According to ML-PBEsol, OsMo$_{15}$Ag$_{2}$Tl$_{4}$Eu$_{2}$ (space group No. 99) has a room-temperature resistivity of 42 μΩ·cm.